AlAs0.875Sb0.125/Si0.4375Ge0.5625 on GaAs(110)
functional: ML-HSE06+SOC
remark: this method failed a lab check
hole barrier from the first layer into the second layer: -0.61 eV

In0.75Ga0.25As/In0.1875Al0.75Ga0.0625P on In0.125Ga0.875As(001)
functional: ML-HSE06+SOC
remark: this method failed a lab check
hole barrier from the first layer into the second layer: 0.94 eV

In$_{0.75}$Al$_{0.1875}$Ga$_{0.0625}$As–In$_{0.25}$Al$_{0.75}$As$_{0.6875}$Sb$_{0.3125}$ heterointerface grown on In$_{0.25}$Al$_{0.75}$As$_{0.25}$Sb$_{0.75}$(001)
functional: ML-HSE06+SOC
remark: this method failed a lab check
hole barrier from the first layer into the second layer: -0.08 eV

Al$_{x}$Ga$_{1-x}$Sb (x = 0.1875)–GaAs$_{1-x}$Sb$_{x}$ (x = 0.9375) heterointerface grown on InAs(001)
functional: ML-HSE06+SOC
remark: this method failed a lab check
hole barrier from the first layer into the second layer: -0.05 eV

InAs–In$_{x}$Al$_{1-x}$As (x = 0.375) heterointerface grown on In$_{0.4375}$Ga$_{0.5625}$As(001)
functional: ML-HSE06+SOC
remark: this method failed a lab check
hole barrier from the first layer into the second layer: 0.48 eV

Si$_{0.09375}$Ge$_{0.8125}$Sn$_{0.09375}$–Si$_{0.59375}$Ge$_{0.3125}$Sn$_{0.09375}$ heterointerface grown on Ge(110)
functional: ML-HSE06+SOC
remark: this method failed a lab check
hole barrier from the first layer into the second layer: 0.43 eV

In0.125Ga0.875As0.625Sb0.375/AlAs0.25Sb0.75 on InP(001)
functional: ML-HSE06+SOC
remark: this method failed a lab check
hole barrier from the first layer into the second layer: 0.14 eV

InAs$_{1-x}$Sb$_{x}$ (x = 0.0625)–Hg$_{0.625}$Cd$_{0.375}$S$_{0.75}$Se$_{0.25}$ heterointerface grown on Zn$_{0.52}$Cd$_{0.48}$Se(110)
functional: ML-HSE06+SOC
remark: this method failed a lab check
hole barrier from the first layer into the second layer: 0.89 eV

In$_{0.9375}$Al$_{0.0625}$As$_{0.9375}$Sb$_{0.0625}$–In$_{0.5}$Al$_{0.5}$As$_{0.4375}$Sb$_{0.5625}$ heterointerface grown on GaSb(001)
functional: ML-HSE06+SOC
remark: this method failed a lab check
hole barrier from the first layer into the second layer: -0.15 eV

InAs–In$_{0.75}$Ga$_{0.25}$As$_{0.875}$Sb$_{0.125}$ heterointerface grown on GaSb(001)
functional: ML-HSE06+SOC
remark: this method failed a lab check
hole barrier from the first layer into the second layer: -0.16 eV

In$_{0.5625}$Al$_{0.4375}$As$_{0.6875}$Sb$_{0.3125}$–In$_{x}$Al$_{1-x}$P (x = 0.9375) heterointerface grown on InP(110)
functional: ML-HSE06+SOC
remark: this method failed a lab check
hole barrier from the first layer into the second layer: 0.75 eV

Mg$_{x}$Zn$_{1-x}$O (x = 0.25)–In$_{0.3125}$Al$_{0.3125}$Ga$_{0.375}$N heterointerface grown on GaN(10$\bar{1}$0)
functional: ML-HSE06+SOC
remark: this method failed a lab check
hole barrier from the first layer into the second layer: -0.22 eV